Estimates, from a fitted model

# ML-estimated highest zone-centre phonon frequency [cm⁻¹]
Na3Dy7Ge7O26: 860
Fe1 Li1 Nd1 P1 Sb1: 380
KAlW0.5Mo1.5O8: 1000
C1 F14 Si2 Tl2: 1100
GaSi0.8Bi0.2: 390
Cr3 Gd1 La4 O12: 720
Be2 Ga1 O4 (Fd-3m): 910
Cl1 F1: 640
Zn0.99Co0.01S: 310
Cl2 Cs1 Li1: 270
Ba1 Nd2 S4: 310
Co2O11Ti3W: 850
Ba1 Mg2 N2: 510
Cu1 In1 N1 S1: 590
Sn0.3Ge0.7: 270
Dy6 Gd1 O13 V1: 760
Ca0.33Tb0.67B6: 1200
BrNO: 1500
Ba2 Ca1 O6 Ru1: 760
C1 F1 N1 (Pmmn): 2400
RbHg2Au: 110
Hg1 N1 Na1: 510
CoP2NO7: 1600
Cd1 N2 Pb1: 560